Predictions of a model fitted to DFT for known or invented materials

According to ML-HSE06 hybrid DFT, monoclinic Ti<sub>6</sub>H<sub>15</sub>BrP<sub>2</sub>O<sub>4</sub> [No. 4] has an estimated band gap of 1.3 eV.

According to ML-HSEsol, Ba16Ag15As15PH [Cm] has an estimated band gap of 0.6 eV.

At the ML-HSE06 hybrid DFT level, cubic CaCo<sub>2</sub> [No. 227] shows an estimated band gap of 0.0 eV.

At the ML-HSE06 hybrid DFT level, Y4Mg2Fe3Si4B [R-3] shows an estimated band gap of 0.0 eV.

At the ML-HSE06 hybrid DFT level, tetragonal ordered Li<sub>6</sub>GeSe<sub>0.75</sub>S<sub>0.25</sub> [No. 141] shows an estimated band gap of 0.7 eV.

According to ML-HSE06 hybrid DFT, Li4CuNi2MnF12 [Cc] has an estimated band gap of 2.8 eV.

At the ML-HSE06 hybrid DFT level, triclinic NaN<sub>3</sub>H [No. 1] shows an estimated band gap of 4.6 eV.

At the ML-HSE06 hybrid DFT level, orthorhombic Na<sub>4</sub>PtAu<sub>8</sub> [No. 65] shows an estimated band gap of 0.0 eV.